Surrogate-model predictions

We ran ML-r2SCAN+rVV10 on CoNiTe4 (2L) (remark: this method failed a lab check) and found that its energy per unit area required to separate the layers is 0.713 J/m².
We ran ML-r2SCAN+rVV10 on MnBi2Se4 (2L) (remark: this method failed a lab check) and found that its energy per unit area required to separate the layers is 0.296 J/m².
We ran ML-r2SCAN+rVV10 on bilayer TaAlSe3 (remark: this method failed a lab check) and found that its energy per unit area required to separate the layers is 0.292 J/m².
We ran ML-r2SCAN+rVV10 on V2AgS4 (2L) (remark: this method failed a lab check) and found that its energy per unit area required to separate the layers is 0.438 J/m².
We ran ML-r2SCAN+rVV10 on AuS (2L) (remark: this method failed a lab check) and found that its energy per unit area required to separate the layers is 0.377 J/m².
When bilayer SnPO3F is calculated with ML-r2SCAN+rVV10 (remark: this method failed a lab check), the energy per unit area required to separate the layers is 0.312 J/m².
When bilayer GaNH3F3 is calculated with ML-r2SCAN+rVV10 (remark: this method failed a lab check), the energy per unit area required to separate the layers is 0.538 J/m².
We ran ML-r2SCAN+rVV10 on Co(OH)2 (2L) (remark: this method failed a lab check) and found that its energy per unit area required to separate the layers is 0.621 J/m².
When GeAsSe (2L) is calculated with ML-r2SCAN+rVV10 (remark: this method failed a lab check), the energy per unit area required to separate the layers is 0.272 J/m².
We ran ML-r2SCAN+rVV10 on Al2Si4O11 (2L) (remark: this method failed a lab check) and found that its energy per unit area required to separate the layers is 0.239 J/m².
When bilayer YSe3 is calculated with ML-r2SCAN+rVV10 (remark: this method failed a lab check), the energy per unit area required to separate the layers is 0.372 J/m².
When MnI2 (2L) is calculated with ML-r2SCAN+rVV10 (remark: this method failed a lab check), the energy per unit area required to separate the layers is 0.198 J/m².
When CuSnTe3 (2L) is calculated with ML-r2SCAN+rVV10 (remark: this method failed a lab check), the energy per unit area required to separate the layers is 0.348 J/m².
We ran ML-r2SCAN+rVV10 on V2Se (2L) (remark: this method failed a lab check) and found that its energy per unit area required to separate the layers is 0.489 J/m².
We ran ML-r2SCAN+rVV10 on VO(OH)2 (2L) (remark: this method failed a lab check) and found that its energy per unit area required to separate the layers is 0.933 J/m².
When Nb3WSe8 (2L) is calculated with ML-r2SCAN+rVV10 (remark: this method failed a lab check), the energy per unit area required to separate the layers is 0.371 J/m².
We ran ML-r2SCAN+rVV10 on NaSnAsO3F(OH) (2L) (remark: this method failed a lab check) and found that its energy per unit area required to separate the layers is 0.538 J/m².
When In2AlSe3 (2L) is calculated with ML-r2SCAN+rVV10 (remark: this method failed a lab check), the energy per unit area required to separate the layers is 0.256 J/m².
When SnSe (2L) is calculated with ML-r2SCAN+rVV10 (remark: this method failed a lab check), the energy per unit area required to separate the layers is 0.494 J/m².
When Ca2FeO3Br (2L) is calculated with ML-r2SCAN+rVV10 (remark: this method failed a lab check), the energy per unit area required to separate the layers is 0.308 J/m².
When TaIrTe4 (2L) is calculated with ML-r2SCAN+rVV10 (remark: this method failed a lab check), the energy per unit area required to separate the layers is 0.353 J/m².
We ran ML-r2SCAN+rVV10 on bilayer CoC2N2S2 (remark: this method failed a lab check) and found that its energy per unit area required to separate the layers is 0.219 J/m².
When LuHS (2L) is calculated with ML-r2SCAN+rVV10 (remark: this method failed a lab check), the energy per unit area required to separate the layers is 0.473 J/m².
We ran ML-r2SCAN+rVV10 on V2GaS2 (2L) (remark: this method failed a lab check) and found that its energy per unit area required to separate the layers is 0.404 J/m².